Ir$_2$La$_3$S$_{12}$Sc$_2$Sr [P1] by ML-r2SCAN -> formation energy -1.84 eV/atom